Task: estimate the ML-r²SCAN+rVV10 result for ZrCd2 (space group Pnnm, no. 58).
Answer: ρ 8.16 g/cm3

Task: estimate the ML-r²SCAN result for FeOs6Pt (space group P4/mmm, no. 123).
Answer: ρ 19.5 g/cm3

Q: What does ML-r²SCAN give for Sr2AlSnS5 (space group Cmc21)?
A: The plasma frequency along the direction where it is lowest is 0.86 eV.

Q: What does ML-r²SCAN give for BaCa4Te5 (space group C2/m) (at 300 K)?
A: The anharmonic linewidth/frequency (heat-capacity-weighted, %) is 1.51.

Task: estimate the ML-r²SCAN+U result for CsZnVP6O18 (space group P1).
Answer: predicted smallest direct band-gap energy E_g,dir 1.86 eV

Task: estimate the ML-r²SCAN result for ZnIn3Sn6Pd2Au4 (space group R3).
Answer: intensity reflection coefficient at 650 nm 72.7 %

Q: What does ML-r²SCAN+U give for Ca2MgCuSi4O12 (space group C2, no. 5) (T = 300 K)?
A: The phononic thermal diffusivity is 1.74 mm²/s.

Q: What does ML-r²SCAN with HSE06 band edges give for the Co2Si/Ge (001) metal-semiconductor junction (remark: this method failed a lab check)?
A: The Schottky barrier Φ_p is 0.06 eV.